ML-r2SCAN gives Cu3NbSe3Te in R3m an ion-clamped dielectric constant (r²SCAN) of 7.46.
ML-r2SCAN+rVV10 predicts that the NiC2N2Se2 homobilayer (remark: this method failed a lab check) has a separation work of 0.231 J/m2.
ML-r2SCAN+rVV10 predicts that C7Na16IN3O4 in P-1 has an effective mass of a hole (m*h) of 7.1 m₀.
ML-r2SCAN+U on a learned potential's paths predicts that vacancy-mediated bromine self-diffusion in Br6NiPd in R-3 (ion charge: -1, path: the easiest) has an Em of 0.89 eV.